Neural-network predictions for real and hypothetical materials (not calculations).

[ML-r2SCAN+rVV10] Ag2MoO4 (110) on a BaSnO3 (100) substrate, fit 2 (remark: this method failed a lab check): W_sep = 1.18 J m-2
[ML-r2SCAN+rVV10] cubic CdS (110) on an InSe (0001) (P6_3/mmc) substrate (remark: this method failed a lab check): W_sep = 0.24 J m-2
[ML-r2SCAN+rVV10] TaB (010) on a V (100) substrate (remark: this method failed a lab check): W_sep = 6.18 J m-2
[ML-r2SCAN+rVV10] Pnma BaCl2(001) on P-3m1 SrMg2Sb2(0001) (remark: this method failed a lab check): W_sep = 0.53 J m-2
[ML-r2SCAN+rVV10] Rb2Se (111) on a CaPdF6 (11-20) substrate (remark: this method failed a lab check): W_sep = 0.97 J m-2
[ML-r2SCAN+rVV10] ScPt3 (110) on a HfS2 (0001) substrate (remark: this method failed a lab check): W_sep = 1.40 J m-2
[ML-r2SCAN+rVV10] Im-3m Mo(110) on P213 PdGa(100) (remark: this method failed a lab check): W_sep = 3.48 J m-2
[ML-r2SCAN+rVV10] Cu2ZnSiS4 (010) on a Li2Se (111) substrate (remark: this method failed a lab check): W_sep = 0.37 J m-2